None of the values below was calculated or measured; each is a machine-learned estimate of what the named method would yield. Some random noise has been added.

For a Br–Sr defect pair (BrGe–SrSi) in zinc-blende SiGe (ordered mixed crystal), the Eb (energy cost of separating the pair) for neutral defects expected from ML-predicted HSE06 hybrid DFT is 3.91 eV.
Applied to Al on Si's site next to Zr on Ge's site in zinc-blende SiGe (F-43m, an ordered alloy), ML-predicted HSE06 hybrid DFT gives the E_bind for neutral defects (positive means attraction) as about 0.53 eV.
If ML-predicted HSE06 hybrid DFT is used for the Fe$_\text{i}$–Te$_\text{Si}$ complex in Si, the resulting association energy (neutral pair from neutral constituents, positive means attraction) is 0.3 eV.
Note on interstitial Li next to interstitial W in diamond cubic Si (Fd-3m): Eb (positive if bound) for neutral defects with ML-predicted HSE06 hybrid DFT is 0.6 eV.
With exchange and correlation described by ML-predicted HSE06 hybrid DFT, the binding energy (positive if they attract) (between neutral defects) for the B-Ag pair (B_Si–Ag_i) in diamond cubic silicon (Fd-3m, cubic) is about 0.88 eV.
